Predictions of a model fitted to DFT for known or invented materials

| Formula | Space group | Theory | Plasma energy [eV] |
|---|---|---|---|
| OSr3 | #67 | ML-r2SCAN+rVV10 | 2.5 |
| Ga14RuAu | Amm2 | ML-r2SCAN | 4.6 |
| NiRh3P4 | I4/mmm | ML-r2SCAN | 4.1 |
| YPt7Ge2 | I4/mmm | ML-r2SCAN | 4.2 |
| Fe5Ni6Er | Cmmm | ML-r2SCAN | 4.6 |
| Au4La2PdPt3 | #115 | ML-r2SCAN | 3.5 |
| Al2Mo4N2S8Ta3 | #166 | ML-r2SCAN+rVV10 | 2.1 |
| FeSe2Sn | #10 | ML-r2SCAN+rVV10 | 2.2 |